Estimates, from a fitted model

Columns: ML-estimated Young's modulus [GPa]; ML-estimated enthalpy of formation ΔH_f [eV/at.]; ML-estimated Debye temperature [K]; ML-estimated room-temperature thermal conductivity [W/(cm K)]
RuBi3, 62 0.01 140 0.034
AlSiTa (#63), 260 -0.47 440 0.19
Sr₃GdSi₂, 61 -0.55 240 0.015
Ce₀.₀₇₆₉Al₀.₃₀₉₂Ga₀.₂₀₆₂Fe₀.₄₀₇₇, 180 -0.37 410 0.062
LaGd₃(CoS)₈, 140 -1.13 340 0.030
Hf₁.₈Ni₂Sn₁.₂, 190 -0.61 320 0.12
Ba3Zr2O7, 170 -3.56 460 0.023
BeGe₄Cu₃O₁₂, 170 -1.72 510 0.053
Mg₀.₈Zn₀.₂O, 270 -2.85 790 0.10
SiGaMo, 290 -0.35 520 0.15
Si₇Ti, 180 -0.16 610 0.21
CuF₆BrN₂, 16 -0.87 180 0.012
Sr₄Ti₃PtO₁₂, 200 -3.05 450 0.028
Ce₃Ga₂Pd₂N₃, 140 -1.27 290 0.059
CeCr₀.₇₅V₀.₂₅Sb₃, 80 -0.64 210 0.018
Ti₇Nb₃Zr₇N₃ (#225), 180 -0.69 340 0.18
Al₀.₃Bi₀.₇CHf₂, 210 -0.81 310 0.17
Nb₁₀.₁₆Co₂.₈₄, 190 -0.07 350 0.18
Ta0.33Fe0.176Ru0.044Al0.45, 270 -0.40 420 0.065
Ca(HS)₂, 29 -1.09 280 0.071
Sr₀.₈₂Ca₀.₁₈As₂Ru₁.₉ (#139), 110 -0.68 270 0.14
CuBSe₂, 120 -0.25 340 0.057
Nb₂.₂Co₀.₈, 230 -0.09 390 0.20
Mo5SnB2, 320 -0.26 430 0.20
HfH₈Cl₆N₂, 19 -1.02 220 0.012
Y₄C, 78 -0.30 280 0.061
CrLu₂Si₃ (#71), 190 -0.68 370 0.034
PrPd₂B₂C, 180 -0.55 380 0.14
Sc₂Si₂H₂C₃, 150 -0.45 600 0.12
Ca₃CrN₄, 110 -1.09 470 0.050
Rb₂PbSe₂O₆, 38 -1.39 210 0.008
Zr₀.₉₅V₀.₀₅C₀.₉₈, 390 -1.03 690 0.26